Rough figures, taken from calculations and perturbed at random

approximate HSE06 run on α-quartz SiO2, arsenic-magnesium pair (As_Si–Mg_Si) finished: binding energy (As_Si[+] + Mg_Si[-] -> (As_Si-Mg_Si)[0], isolated defects minus complex) = 1.7 eV
approximate HSE06 run on beta-Ga2O3 (space group #12), aluminum-vacancy pair (Al_Ga–Va_Ga) (remark: Al_Ga–v_Ga(+1) can rearrange into a lower defect; Al_Ga–v_Ga can rearrange into a lower defect; v_Ga(+1) can rearrange into a lower defect; the host may rearrange around v_Ga(+1); v_Ga can rearrange into a lower defect) finished: binding energy (Al_Ga[0] + Va_Ga[+] -> (Al_Ga-Va_Ga)[+], isolated defects minus complex) = -0.75 eV
approximate HSE06 run on m-HfO2, silicon-tantalum pair (Si_Hf–Ta_Hf) (remark: some electrons of Si_Hf–Ta_Hf(-2) may be the host's own; some electrons of Si_Hf(-2) may be the host's own) finished: binding energy (Si_Hf[2-] + Ta_Hf[0] -> (Si_Hf-Ta_Hf)[2-], isolated defects minus complex) = 0.38 eV
approximate HSE06 run on monoclinic ZrO2 (space group P21/c), Ga on Zr's site next to Y on Zr's site (remark: the host may rearrange around Ga_Zr–Y_Zr(0); the host may rearrange around Ga_Zr(+1)) finished: binding energy (Ga_Zr[+] + Y_Zr[-] -> (Ga_Zr-Y_Zr)[0], isolated defects minus complex) = 2.14 eV
approximate HSE06 run on bixbyite In2O3 (space group Ia-3), Sn on In's site next to interstitial O finished: binding energy (Sn_In[+] + O_i[+] -> (Sn_In-O_i)[2+], isolated defects minus complex) = -0.42 eV
approximate HSE06 run on hexagonal GaN, lithium-sulfur pair (Li_Ga–S_N) finished: binding energy (Li_Ga[-] + S_N[+] -> (Li_Ga-S_N)[0], isolated defects minus complex) = 1.31 eV
approximate HSE06 run on hexagonal La2O3, germanium-nitrogen pair (Ge_La–N_O) (remark: Ge_La–N_O(+6) may not be converged; the host may rearrange around N_O(+5); N_O(+5) may not be converged) finished: binding energy (Ge_La[+] + N_O[5+] -> (Ge_La-N_O)[6+], isolated defects minus complex) = 1.68 eV
approximate HSE06 run on corundum (Al2O3), fluorine-vacancy pair (F_O–Va_Al) (remark: v_Al can rearrange into a lower defect) finished: binding energy (Fermi level in the middle of the gap, isolated defects minus complex) = 1.86 eV